Surrogate-model predictions

ML-r2SCAN+rVV10 run on film of R-3m Y2C(0001) on P6_3/mmc MnBi(10-10) finished: ideal work of separation = 1.85 J/m2